Machine-learning estimates, not calculations

ML-predicted r²SCAN+rVV10 gives a tetragonal TiGa$_3$(101)/monoclinic PrNbO$_4$(22$\bar{1}$) junction (remark: this method failed a lab check: work of separation) a work of separation of 1.3 J m⁻².

ML-predicted r²SCAN+rVV10 gives a tetragonal CuMnAs(100)/monoclinic NbTe$_2$(20$\bar{1}$) junction a work of separation of 1 J m⁻².

ML-predicted r²SCAN+rVV10 gives a hexagonal MgTe(11$\bar{2}$0)/rhombohedral LaAlO$_3$(01$\bar{1}$2) junction a work of separation of 1.6 J m⁻².

ML-predicted r²SCAN+rVV10 gives Cr(110) on PdCoO2(01−12) (delafossite structure) (remark: this method has passed no lab check, and failed one on pairs that react) a work of separation of 3.5 J m⁻².

ML-predicted r²SCAN+rVV10 gives a tetragonal MoSi$_2$(101)/cubic LaMg(100) junction a work of separation of 2.8 J m⁻².

ML-predicted r²SCAN+rVV10 predicts that P213 PtAl(110) on P4/mmm PdHg(101) has a work of separation of 2.5 J m⁻².

ML-predicted r²SCAN+rVV10 gives a C-type Gd$_2$O$_3$(110)/orthorhombic Ca$_2$Si(011) junction a work of separation of 1.4 J m⁻².

ML-predicted r²SCAN+rVV10 predicts that I4/mmm In(101) on P-31c Ti6O(0001) has a work of separation of 2.8 J m⁻².

ML-predicted r²SCAN+rVV10 predicts that a L21 Co$_2$FeSi(110)/double perovskite Ca$_3$WO$_6$(010) junction (remark: this method failed a lab check: work of separation) has a work of separation of 1.9 J m⁻².

ML-predicted r²SCAN+rVV10 predicts that a tetragonal Y$_2$BiO$_2$(101)/D03 LaMg$_3$(100) junction has a work of separation of 1.7 J m⁻².

ML-predicted r²SCAN+rVV10 predicts that an AuCu3-type TmIn$_3$(111)/cubic NiMnSb(111) junction has a work of separation of 2.2 J m⁻².

ML-predicted r²SCAN+rVV10 gives a cubic HfN(100)/X$_1$-La$_2$SiO$_5$(010) junction (remark: this method failed a lab check: work of separation) a work of separation of 1.3 J m⁻².

ML-predicted r²SCAN+rVV10 gives a bcc Nb(100)/C40 TaGe$_2$(10$\bar{1}$0) junction a work of separation of 4 J m⁻².

ML-predicted r²SCAN+rVV10 gives Fm-3m Cu(100) on P21/c TaON(100) (remark: this method failed a lab check: work of separation) a work of separation of 1.5 J m⁻².

ML-predicted r²SCAN+rVV10 predicts that a D022 NbGa$_3$(001)/cubic Cu$_3$Au(111) junction has a work of separation of 2.8 J m⁻².

ML-predicted r²SCAN+rVV10 gives a hexagonal NiAs(10$\bar{1}$1)/cubic LaPb$_3$(111) junction a work of separation of 1.8 J m⁻².

ML-predicted r²SCAN+rVV10 gives a defect chalcopyrite ZnAl$_2$Te$_4$(100)/orthorhombic SiSe$_2$(010) junction a work of separation of 0.2 J m⁻².

ML-predicted r²SCAN+rVV10 gives an orthorhombic SrSn(010)/orthorhombic Mo$_2$C(111) junction a work of separation of 1.9 J m⁻².

ML-predicted r²SCAN+rVV10 predicts that a cubic SrPd$_2$(110)/cubic NiAl(110) junction has a work of separation of 2.8 J m⁻².

ML-predicted r²SCAN+rVV10 gives Pm-3m LaZn(100) on Fm-3m LiI(100) (remark: this method failed a lab check: work of separation) a work of separation of 0.6 J m⁻².

ML-predicted r²SCAN+rVV10 gives a tetragonal SrWO$_4$(112)/SiO$_2$(100) [I$\bar{4}$2d] junction a work of separation of 1.8 J m⁻².

ML-predicted r²SCAN+rVV10 gives a hexagonal BaAg$_5$(10$\bar{1}$0)/face-centered cubic Ni(111) junction a work of separation of 2.3 J m⁻².

ML-predicted r²SCAN+rVV10 gives Fm-3m TaC(100) on Imma SiB3(100) (remark: this method failed a lab check: work of separation) a work of separation of 3 J m⁻².

ML-predicted r²SCAN+rVV10 gives a tetragonal Hf$_3$Si$_2$(110)/tetragonal TiAl$_3$(101) junction a work of separation of 3.9 J m⁻².